Surrogate-model predictions

Task: estimate the ML-predicted r2SCAN+rVV10 result for cubic LaAlO3(110) covered by Sc4C3(110).
Answer: interfacial work of separation 1.76 J m-2

Q: What does ML-predicted r2SCAN+rVV10 give for Ba2SnO4(001) covered by NbRu(111) (remark: this method failed a lab check: work of separation)?
A: The interfacial work of separation is 2.09 J m-2.

Task: estimate the ML-predicted r2SCAN+rVV10 result for Ni3P(100) covered by Zr5Al3C(10-11).
Answer: interfacial work of separation 3.99 J m-2

Q: What does ML-predicted r2SCAN+rVV10 give for Zr3GeO8(001) covered by Sr4P2O(001)?
A: The interfacial work of separation is 1.16 J m-2.

Task: estimate the ML-predicted r2SCAN+rVV10 result for BaGeO3(001) covered by Mo(100) (remark: this method failed a lab check: work of separation).
Answer: interfacial work of separation 1.18 J m-2

Q: What does ML-predicted r2SCAN+rVV10 give for P-6m2 WC(10-10) on Fm-3m GdSb(100)?
A: The interfacial work of separation is 2.46 J m-2.

Q: What does ML-predicted r2SCAN+rVV10 give for Ce(001)/Y2Si2O7(111) (remark: this method failed a lab check: a work of adhesion's change between two substrates)?
A: The interfacial work of separation is 1.39 J m-2.

Q: What does ML-predicted r2SCAN+rVV10 give for LuPd(100) covered by cubic TaN(100)?
A: The interfacial work of separation is 2.8 J m-2.